Estimated by a model fitted to DFT

1. Si (silicon), defect pair of Ag at a substitutional site and a Mn interstitial: estimated HSE06 binding energy ($\mathrm{Ag_{Si}}^{0}$ + $\mathrm{Mn_{i}}^{+2}$ -> ($\mathrm{Ag_{Si}}$–$\mathrm{Mn_{i}}$)$^{+2}$, > 0 is attractive) 1.08 eV
2. hexagonal boron nitride, defect pair of a Cu-for-B substitution and a C interstitial: ML-predicted HSE06 binding energy ($\mathrm{Cu_{B}}^{-1}$ + $\mathrm{C_{i}}^{0}$ -> ($\mathrm{Cu_{B}}$–$\mathrm{C_{i}}$)$^{-1}$, > 0 is attractive) 2.66 eV